Approximate values from a learned model for real and hypothetical materials (not simulated directly).

amorphous Y-Si-O (cation ratio Y:Si = 69:31) by ML-r²SCAN (remark: a learned potential made the glass) → formation energy per atom (ΔEf) -3.47 eV atom⁻¹